Approximate values from a learned model for possibly hypothetical materials

| Crystal | Method | Unrelaxed separation energy per unit area [J/m²] |
|---|---|---|
| single-layer MoSe2/TiTe2 interface | ML-r²SCAN+rVV10 | 0.28 |
| single-layer InSe/NiTe2 interface | ML-r²SCAN+rVV10 | 0.27 |